Estimated by a model fitted to DFT

{"compound": "bulk 2H-MoS2", "system": "nearest-neighbour configuration of the Fe_Mo substitutional defect and interstitial Ni", "method": "surrogate HSE06", "remark": "shallow levels aren't counted", "+1/0 ionization level above the VBM [eV]": 0.75}
{"compound": "rhombohedral LaAlO3", "system": "1NN complex of the Lu-on-Al substitution with Ta substituting for Al", "method": "surrogate HSE06", "remark": "shallow levels aren't counted", "thermodynamic charge transition level (+2/+1) from the valence band [eV]": 4.39}
{"compound": "β-Ga2O3", "space_group": "C2/m", "system": "Li on Ga's site next to interstitial Cr", "method": "estimated HSE06", "remark": "shallow levels aren't counted", "transition level above valence band (0/-1) [eV]": 3.92}
{"compound": "monoclinic HfO2", "space_group": "P21/c", "system": "Be on the Hf sublattice paired with C on the O sublattice at nearest-neighbour distance", "method": "surrogate HSE06", "remark": "shallow levels aren't counted", "ε(+2/0) referenced to the valence band edge [eV]": 3.51}
{"compound": "silicon (Si)", "system": "interstitial N neighboring interstitial vanadium", "method": "ML-DFT-HSE06", "remark": "shallow levels aren't counted", "transition level above valence band (+1/0) [eV]": 0.7}
{"compound": "hexagonal La2O3", "system": "Al atom occupying a La site paired with Cl on the O site", "method": "estimated HSE06", "remark": "shallow levels aren't counted", "E(0/-1) − E_VBM [eV]": 5}
{"compound": "4H-SiC", "system": "substitutional Zn on the C site and one O atom in place of a host C atom side by side", "method": "ML-predicted HSE06", "remark": "shallow levels aren't counted", "transition level above valence band (+2/+1) [eV]": 0.46}
{"compound": "bixbyite Y2O3", "system": "C on O's site next to P on Y's site", "method": "ML-HSE06", "remark": "shallow levels aren't counted", "transition level above valence band (+6/+4) [eV]": 2.1}
{"compound": "θ-Al2O3", "system": "gallium on the aluminum site beside cadmium at an aluminum site", "method": "ML-HSE06", "remark": "shallow levels aren't counted", "transition level above valence band (+1/0) [eV]": 0.41}
{"compound": "wurtzite AlN", "system": "germanium at an aluminum site paired with lutetium at an aluminum site", "method": "estimated HSE06", "remark": "shallow levels aren't counted", "+1/-1 level relative to the VBM [eV]": 4.57}
{"compound": "monoclinic ZrO2", "space_group": "P21/c", "system": "Li on Zr's site next to Ta on Zr's site", "method": "surrogate HSE06", "remark": "shallow levels aren't counted", "thermodynamic charge transition level (+1/0) from the valence band [eV]": 0.93}
{"compound": "zinc-blende GaSb", "system": "Ge_Ga substitution next to a Te atom occupying a Sb site", "method": "ML-predicted HSE06", "remark": "shallow levels aren't counted", "ε(+2/0) − E_V [eV]": 0.53}